Predictions of a model fitted to DFT for materials that may not exist.

* Lu2HfO5 (lutetium hafnium oxide) (Pnma, #62), F substituting for O: ML-hybrid DFT (HSE06) (remark: further charges may be stable) trap level E_t − E_v (0/+) 5.0 eV
* C2/c Bi2Se3O10(100) on P63/mmc MoTe2(0001), fit 2: ML-r2SCAN+rVV10 with HSE06 band edges valence band offset E_v(Bi2Se3O10) − E_v(MoTe2) -3.6 eV
* Tl(0001)–ML MoSSe (S side down) interface: ML-r2SCAN+rVV10 with HSE06 band edges (remark: this method failed a lab check) Schottky barrier height for electrons 0.2 eV
* Sr7SnNb16O32 (Cm): ML-r2SCANh predicted VBM–CBM gap 1.6 eV